ML-r²SCAN+rVV10 with HSE06 band edges predicts that niobium arsenide (001) on a hafnium disulfide (0001) substrate (remark: this method failed a lab check) has a barrier height ΦBn of 0.26 eV.

ML-r²SCAN+rVV10 predicts that cubic Sr12Li4VPt (#217) has a shear elastic modulus of 7.4 GPa.